# Predictions of a model fitted to DFT for real and hypothetical materials (not calculations)

Calculations on C₁₂H₁₄CaAs₈ (space group P2₁/c, no. 14) with ML-r2SCAN+rVV10 yield a shear modulus of 7 GPa.